Estimates for ideal, clean interfaces

When BaAg5(11-21) (P6/mmm)/InPO4(011) (Cmcm) is calculated with ML-r2SCAN+rVV10 (remark: this method failed a lab check: work of separation), the ideal work of separation is 1.54 J m⁻². We ran ML-r2SCAN+rVV10 on P63/mmc Co(10-10) on F-43m TiNiSn(110) (remark: this method failed a lab check: work of separation) and found that its ideal work of separation is 3.71 J m⁻². When Ta3AlC2(0001) (P63/mmc)/Rb2Se(111) (Fm-3m) is calculated with ML-r2SCAN+rVV10 (remark: this method failed a lab check: work of separation), the ideal work of separation is 0.37 J m⁻². We ran ML-r2SCAN+rVV10 on Al(001) on top of ZrSi(111) (FeB type) (remark: this method has passed no lab check, and failed one on pairs that react) and found that its ideal work of separation is 2.44 J m⁻². We ran ML-r2SCAN+rVV10 on TbTe(100) (Fm-3m)/Ti2O3(0001) (R-3c) and found that its ideal work of separation is 1.45 J m⁻². We ran ML-r2SCAN+rVV10 on Co(0001) (P63/mmc)/GaO2H(100) (Pnma) (remark: this method failed a lab check: work of separation) and found that its ideal work of separation is 0.81 J m⁻². We ran ML-r2SCAN+rVV10 on LiPb(11-20) (R-3m)/Ag2GeS3(110) (Cmc21) (remark: this method failed a lab check: work of separation) and found that its ideal work of separation is 1.08 J m⁻². We ran ML-r2SCAN+rVV10 on Ni3Sn4(20-1) (C2/m)/LaRh(001) (Cmcm) and found that its ideal work of separation is 2.45 J m⁻².